1. GdAs₃ (#221): ML-r²SCAN elastic constant (C12) 58 GPa
2. RuTaSe₄ (#8): ML-r2SCAN+rVV10 elastic constant (C12) 22 GPa
3. Sr₄MgCo₃O₁₂ (#229): ML-r²SCAN elastic constant (C12) 80 GPa
4. Sr₂Au₂GeAs (#156): ML-r²SCAN elastic constant (C12) 69 GPa
5. ScPd₄Mg (#12): ML-r²SCAN elastic constant (C12) 118 GPa
6. SrPbAs (#129): ML-r2SCAN+rVV10 elastic constant (C12) 35 GPa
7. Ba2HoB3Rh9 (P212121): ML-r²SCAN elastic constant (C12) 105 GPa
8. Sc2NiRh (Amm2): ML-r²SCAN elastic constant (C12) 106 GPa
9. La3Ag7Au2 (R-3m): ML-r²SCAN elastic constant (C12) 67 GPa
10. Y₄Rh₇Ge₆ (#229): ML-r²SCAN elastic constant (C12) 96 GPa
11. Fe₃B₂ (#127): ML-r²SCAN elastic constant (C12) 147 GPa
12. CaTiO3 (R-3): ML-r²SCAN elastic constant (C12) 132 GPa
13. MnPdTiS4 (Cm): ML-r²SCAN elastic constant (C12) 42 GPa
14. Y₃Al₃TaTe₈ (#9): ML-r2SCAN+rVV10 elastic constant (C12) 30 GPa
15. MgCr₃VS₈ (#160): ML-r²SCAN elastic constant (C12) 46 GPa
16. Ba₆Al₂InGe₃As₃ (#157): ML-r2SCAN+rVV10 elastic constant (C12) 23 GPa